{"formula": "Ba2SnS4", "sg": "Ama2", "xc": "ML-r2SCAN+rVV10", "density-of-states mass md* for holes [mₑ]": 2.52}
{"formula": "C16H8Cl2F4P2", "sg": "P-1", "xc": "ML-r2SCAN+rVV10", "density-of-states mass md* for holes [mₑ]": 8.4}
{"formula": "C12H32CuLi2O18", "sg": "P1", "xc": "ML-r2SCAN+rVV10", "density-of-states mass md* for holes [mₑ]": 11.7}
{"formula": "Sr2BiInSe5", "sg": "Cmc21", "xc": "ML-r2SCAN+rVV10", "density-of-states mass md* for holes [mₑ]": 1.17}
{"formula": "C14H13N3O8", "sg": "P-1", "xc": "ML-r2SCAN+rVV10", "density-of-states mass md* for holes [mₑ]": 10.7}
{"formula": "Mg7Al7AsSe16", "sg": "P-1", "xc": "ML-r2SCAN+rVV10", "density-of-states mass md* for holes [mₑ]": 4.8}
{"formula": "ZrS2I2", "sg": "C2/m", "xc": "ML-r2SCAN+rVV10", "density-of-states mass md* for holes [mₑ]": 4.1}
{"formula": "C18H26Sm2N2Se20", "sg": "P-1", "xc": "ML-r2SCAN+rVV10", "density-of-states mass md* for holes [mₑ]": 5.1}
{"formula": "C11H16Br4O", "sg": "P-1", "xc": "ML-r2SCAN+rVV10", "density-of-states mass md* for holes [mₑ]": 8.7}
{"formula": "Gd2BrCl5", "sg": "Pm", "xc": "ML-r2SCAN+rVV10", "density-of-states mass md* for holes [mₑ]": 2.79}
{"formula": "Cs2Y2UTe6", "sg": "C2/m", "xc": "ML-r2SCAN+rVV10", "density-of-states mass md* for holes [mₑ]": 5.5}
{"formula": "RbYP2Se5S2", "sg": "C2", "xc": "ML-r2SCAN+rVV10", "density-of-states mass md* for holes [mₑ]": 2.33}
{"formula": "LaGeTaO6", "sg": "P312", "xc": "ML-r2SCAN", "density-of-states mass md* for holes [mₑ]": 6.4}
{"formula": "TaF5", "sg": "C2/m", "xc": "ML-r2SCAN+rVV10", "density-of-states mass md* for holes [mₑ]": 18.1}
{"formula": "SrGa2P2", "sg": "Imm2", "xc": "ML-r2SCAN", "density-of-states mass md* for holes [mₑ]": 0.47}
{"formula": "FrBH4", "sg": "F-43m", "xc": "ML-r2SCAN", "density-of-states mass md* for holes [mₑ]": 13.6}